Machine-learning estimates, not calculations

formula, symmetry, system, functional, result
monoclinic ZrO2, P21/c, Be on Zr's site next to Nb on Zr's site, surrogate HSE06 hybrid DFT, pairing energy (positive means attraction) for Be_Zr²⁻ + Nb_Zr⁰ → (Be_Zr-Nb_Zr)²⁻ 0.18 eV
wurtzite GaN, P63mc, Be on Ga's site next to Zr on Ga's site, surrogate HSE06 hybrid DFT, pairing energy (positive means attraction) for Be_Ga⁻ + Zr_Ga⁺ → (Be_Ga-Zr_Ga)⁰ 0.6 eV
4H-SiC, P63mc, K on Si's site next to Sn on Si's site, surrogate HSE06 hybrid DFT, pairing energy (positive means attraction) for Fermi level in the middle of the gap 0.13 eV
zinc-blende SiGe, F-43m, "Cu_i-Sb_Si associate, alloy with ordered site occupancy", estimated HSE06 hybrid DFT, pairing energy (positive means attraction) for Sb_Si⁺ + Cu_i⁻ → (Sb_Si-Cu_i)⁰ 0.53 eV
CaF2, Fm-3m, Be on Ca's site next to interstitial Na, ML-predicted HSE06 hybrid DFT, pairing energy (positive means attraction) for Be_Ca⁰ + Na_i⁺ → (Be_Ca-Na_i)⁺ 0.68 eV
monoclinic HfO2, P21/c, As on Hf's site next to Ca on Hf's site, ML-HSE06 hybrid DFT, pairing energy (positive means attraction) for As_Hf⁺ + Ca_Hf²⁻ → (As_Hf-Ca_Hf)⁻ 0.89 eV
periclase (magnesium oxide), -, Se_O-La_Mg associate, surrogate HSE06 hybrid DFT, pairing energy (positive means attraction) for Fermi level at the conduction band minimum 0.06 eV
wurtzite zinc oxide, -, H_i-Cu_i associate, ML-estimated HSE06 hybrid DFT, pairing energy (positive means attraction) for neutral defects -0.16 eV
cubic indium oxide, -, V_O-Ta_In associate, estimated HSE06 hybrid DFT, pairing energy (positive means attraction) for neutral defects -0.44 eV
ZB gallium arsenide, -, Si_Ga-Cl_As associate, estimated HSE06 hybrid DFT, pairing energy (positive means attraction) for Cl_As²⁺ + Si_Ga⁺ → (Cl_As-Si_Ga)³⁺ -0.8 eV
c-boron nitride, -, H_i-Ta_B associate, surrogate HSE06 hybrid DFT, pairing energy (positive means attraction) for Ta_B⁺ + H_i⁻ → (Ta_B-H_i)⁰ 2.7 eV
diamond cubic Si, Fd-3m, Be on Si's site next to interstitial Na, ML-HSE06 hybrid DFT, pairing energy (positive means attraction) for Be_Si²⁻ + Na_i⁺ → (Be_Si-Na_i)⁻ 0.95 eV
alpha-tin monoxide, P4/nmm, La_Sn-Cd_Sn associate, ML-HSE06 hybrid DFT, pairing energy (positive means attraction) for neutral defects 0.33 eV
hafnon (hafnium silicate), -, Zn_Hf-Ga_O associate, estimated HSE06 hybrid DFT, pairing energy (positive means attraction) for Ga_O⁻ + Zn_Hf²⁻ → (Ga_O-Zn_Hf)³⁻ 0 eV
wurtzite aluminum nitride, P6_3mc, O_N-La_Al associate, ML-HSE06 hybrid DFT, pairing energy (positive means attraction) for La_Al⁰ + O_N⁻ → (La_Al-O_N)⁻ 1.22 eV
α-quartz silica, P3_221, N_i-V_O associate, ML-predicted HSE06 hybrid DFT, pairing energy (positive means attraction) for V_O⁰ + N_i⁻ → (V_O-N_i)⁻ 0.76 eV
rutile tin dioxide, -, Sb_Sn-Ca_Sn associate, ML-predicted HSE06 hybrid DFT, pairing energy (positive means attraction) for Ca_Sn⁻ + Sb_Sn⁺ → (Ca_Sn-Sb_Sn)⁰ 0.73 eV
InGaZnO4, P2/m, "Ge on In's site next to Ti on In's site, an ordered alloy", ML-estimated HSE06 hybrid DFT, pairing energy (positive means attraction) for Fermi level at the conduction band minimum -0.28 eV
zinc-blende boron arsenide, -, Mg_B-Li_B associate, surrogate HSE06 hybrid DFT, pairing energy (positive means attraction) for Fermi level at the valence band maximum 0.7 eV
rutile titanium dioxide, P4_2/mnm, Co_i-V_Ti associate, estimated HSE06 hybrid DFT, pairing energy (positive means attraction) for Fermi level in the middle of the gap 1.46 eV
θ-alumina, C2/m, Nb_Al-Mn_Al associate, estimated HSE06 hybrid DFT, pairing energy (positive means attraction) for Mn_Al⁺ + Nb_Al²⁺ → (Mn_Al-Nb_Al)³⁺ -0.82 eV
HfZrO4 (HZO), Pc, "S_O-Fe_Hf associate, alloy with ordered site occupancy", ML-estimated HSE06 hybrid DFT, pairing energy (positive means attraction) for Fe_Hf⁻ + S_O⁰ → (Fe_Hf-S_O)⁻ 0.81 eV
rutile germanium dioxide, P4_2/mnm, Si_Ge-Na_Ge associate, ML-predicted HSE06 hybrid DFT, pairing energy (positive means attraction) for Na_Ge⁻ + Si_Ge⁰ → (Na_Ge-Si_Ge)⁻ 0.45 eV
Si2N2O, Cmc21, S on N's site next to interstitial Mn, ML-predicted HSE06 hybrid DFT, pairing energy (positive means attraction) for S_N⁻ + Mn_i⁻ → (S_N-Mn_i)²⁻ -0.24 eV